Surrogate-model predictions

crystal  method  remark  work of separation W<sub>sep</sub> [J/m2]
pyrite-type CuS<sub>2</sub>(100)/orthorhombic V<sub>2</sub>B<sub>3</sub>(010) interface  ML-r²SCAN+rVV10  -  4.4
trigonal Ni<sub>2</sub>In<sub>3</sub>(01-11)/cubic FeCo(110) interface  ML-r²SCAN+rVV10  -  2.7
orthorhombic SrSn(111)/TaN(10-10) [P-62m] interface  ML-r²SCAN+rVV10  -  2.6
Im-3m Na(111) on P6/mmm FeSn(0001)  ML-r²SCAN+rVV10  -  1.6
tetragonal Sn(101)/hexagonal Sc<sub>5</sub>Si<sub>3</sub>(10-10) interface  ML-r²SCAN+rVV10  -  2.3
VC(001)/W(110) interface  ML-r²SCAN+rVV10  this method has passed no lab check, and failed one on pairs that react  4.3
Pm-3m SrMg(100) on R-3m RbLaO2(10-14)  ML-r²SCAN+rVV10  this method failed a lab check: work of separation  0.7
R-3m PtCoO2(11-20) on P63/mmc TaS2(0001)  ML-r²SCAN+rVV10  -  1.3